Estimates, from a fitted model

# ML-estimated formation enthalpy [eV/atom]; ML-estimated melting temperature T_m [K]; ML-estimated thermal conductivity k [W/(cm K)]; ML-estimated mean atomic volume [Å³ per atom]
ZnCsI3, -1.21 704 0.00410 43
cobalt(III) oxide [Fdd2, no. 43], -1.24 1651 0.141 9.0
ReNBr4, -0.25 474 0.0137 29
FeCu2Ir2F15, -1.80 727 0.0204 13.1
CeKCs3ICl6, -2.34 952 0.0057 38
TiGa2O5 [Pna21, no. 33], -2.59 1702 0.0357 10.9
Ir2Hf3, -0.88 2474 0.133 18.7
Ti2Nb, -0.03 1776 0.138 17.6
Ag3Nb2VTiO11, -2.17 1246 0.0075 12.6
GaVO4, -2.29 1305 0.0386 11.9
Sc5Al3, -0.48 1631 0.070 21
Na0.7K0.3PrF4, -3.97 1205 0.0260 14.2
GaNa3H6, -0.18 583 0.0227 12.7
cesium calcium iodide, -1.87 925 0.0057 45
Ti0.75Ce0.25H1.5, -0.54 1312 0.058 9.8
LuSbO4, -2.67 2040 0.052 12.2